Surrogate-model predictions

{"compound": "Fm-3m Cu(111) on Fm-3m Na2Te(111)", "method": "ML-r2SCAN+rVV10", "remark": "this method failed a lab check: work of separation", "interface separation energy [J m⁻²]": 0.65}
{"compound": "CoSi(111) (P2_13)/CaMg2Sb2(0001) (P-3m1) junction", "method": "ML-r2SCAN+rVV10", "remark": "this method failed a lab check: work of separation", "interface separation energy [J m⁻²]": 1.94}
{"compound": "Pt(111) (Fm-3m)/Ti3InN(111) (Pm-3m) junction", "method": "ML-r2SCAN+rVV10", "interface separation energy [J m⁻²]": 5.47}
{"compound": "MgB2(10-11) (P6/mmm)/PdAs2(111) (Pa-3) junction", "method": "ML-r2SCAN+rVV10", "interface separation energy [J m⁻²]": 2.16}
{"compound": "Sc2C(0001) (P-3m1)/PbSe(100) (Fm-3m) junction", "method": "ML-r2SCAN+rVV10", "remark": "this method failed a lab check: work of separation", "interface separation energy [J m⁻²]": 2.38}
{"compound": "Rb2PtCl6(100) (Fm-3m)/CaO(100) (Fm-3m) junction", "method": "ML-r2SCAN+rVV10", "interface separation energy [J m⁻²]": 0.25}
{"compound": "Fm-3m TaC(100) on Fdd2 Y3Ge5(011)", "method": "ML-r2SCAN+rVV10", "interface separation energy [J m⁻²]": 1.48}
{"compound": "Ge3N4(10-10) (P31c)/GeTe(110) (Fm-3m) junction", "method": "ML-r2SCAN+rVV10", "interface separation energy [J m⁻²]": 1.76}
{"compound": "Hf3Al3C5(0001) (P6_3/mmc)/WB2(0001) (P6_3/mmc) junction", "method": "ML-r2SCAN+rVV10", "interface separation energy [J m⁻²]": 3.61}
{"compound": "Pm-3m AuZn(111) on F-43m AlSb(111)A", "method": "ML-r2SCAN+rVV10", "remark": "this method failed a lab check: work of separation", "interface separation energy [J m⁻²]": 1.66}
{"compound": "V5Si3(101) (I4/mcm)/ScNbO4(010) (P2/c) junction", "method": "ML-r2SCAN+rVV10", "remark": "this method failed a lab check: work of separation", "interface separation energy [J m⁻²]": 1.67}
{"compound": "Fm-3m LuS(100) on I41/a CaZnF4(101)", "method": "ML-r2SCAN+rVV10", "remark": "this method failed a lab check: work of separation", "interface separation energy [J m⁻²]": 1.52}
{"compound": "TiRe(110) (Pm-3m)/BaMoO4(112) (I4_1/a) junction", "method": "ML-r2SCAN+rVV10", "remark": "this method failed a lab check: work of separation", "interface separation energy [J m⁻²]": 2.07}
{"compound": "TaO2(100) (P4_2/mnm)/W(111) (Im-3m) junction", "method": "ML-r2SCAN+rVV10", "interface separation energy [J m⁻²]": 2.3}
{"compound": "PtSi(011) (Pnma)/BaNiO3(10-10) (P6_3/mmc) junction", "method": "ML-r2SCAN+rVV10", "remark": "this method failed a lab check: work of separation", "interface separation energy [J m⁻²]": 2.19}
{"compound": "ScB2(10−11) covered by Bi(0001)", "method": "ML-r2SCAN+rVV10", "remark": "this method has passed no lab check, and failed one on pairs that react", "work of interfacial separation per unit area [J m⁻²]": 1.21}
{"compound": "Nb(111) (Im-3m)/SrHg(111) (Pm-3m) junction", "method": "ML-r2SCAN+rVV10", "interface separation energy [J m⁻²]": 2.11}
{"compound": "ZrGeO4(001) (I4_1/a)/InSe(0001) (R3m) junction", "method": "ML-r2SCAN+rVV10", "interface separation energy [J m⁻²]": 0.34}
{"compound": "Ti8C5(01-12) (R-3m)/YF3(010) (Pnma) junction", "method": "ML-r2SCAN+rVV10", "remark": "this method failed a lab check: work of separation", "interface separation energy [J m⁻²]": 0.68}
{"compound": "WC(10-11) (P-6m2)/Pd4S(110) (P-42_1c) junction", "method": "ML-r2SCAN+rVV10", "interface separation energy [J m⁻²]": 4.53}
{"compound": "TbZn(110) (Pm-3m)/Pd13Te3(100) (Fd-3m) junction", "method": "ML-r2SCAN+rVV10", "interface separation energy [J m⁻²]": 3.37}
{"compound": "MoSi2(001) covered by Sb(0001)", "method": "ML-r2SCAN+rVV10", "remark": "this method has passed no lab check, and failed one on pairs that react", "work of interfacial separation per unit area [J m⁻²]": 0.95}
{"compound": "ZnGeAs2(101) (I-42d)/MnO2(110) (P4_2/mnm) junction", "method": "ML-r2SCAN+rVV10", "interface separation energy [J m⁻²]": 1.15}
{"compound": "PdSi(101) (Pnma)/TaGe2(0001) (P6_222) junction", "method": "ML-r2SCAN+rVV10", "interface separation energy [J m⁻²]": 2.52}
{"compound": "Cmcm TaB(111) on C2/m Y2Si2O7(010)", "method": "ML-r2SCAN+rVV10", "remark": "this method failed a lab check: work of separation", "interface separation energy [J m⁻²]": 1.67}
{"compound": "Immm K2PtS2(001) on I-42d CuAlTe2(110)", "method": "ML-r2SCAN+rVV10", "interface separation energy [J m⁻²]": 0.33}
{"compound": "Si(100) (Fd-3m)/Rb2PtC2(10-10) (P-3m1) junction", "method": "ML-r2SCAN+rVV10", "interface separation energy [J m⁻²]": 0.94}
{"compound": "ScGe(001) (Cmcm)/RbAgO(101) (I4/mmm) junction", "method": "ML-r2SCAN+rVV10", "remark": "this method failed a lab check: work of separation", "interface separation energy [J m⁻²]": 1.38}
{"compound": "V5Si3(100) (I4/mcm)/Ti2InN(10-10) (P6_3/mmc) junction", "method": "ML-r2SCAN+rVV10", "interface separation energy [J m⁻²]": 2.44}
{"compound": "Fm-3m Ir(110) on Fm-3m Rb2Se(110)", "method": "ML-r2SCAN+rVV10", "remark": "this method failed a lab check: work of separation", "interface separation energy [J m⁻²]": 1.39}
{"compound": "Fd-3m HfMo2(110) on P63/mmc Dy(10-10)", "method": "ML-r2SCAN+rVV10", "interface separation energy [J m⁻²]": 3.57}
{"compound": "TiO2(101) (P4_2/mnm)/CoF2(100) (P4_2/mnm) junction", "method": "ML-r2SCAN+rVV10", "interface separation energy [J m⁻²]": 1.67}